crystal	functional	remark	electron barrier [eV]
LaCu2 on AlGaN2(000-1)	ML-r2SCAN with HSE06 band edges	this method failed a lab check	2.26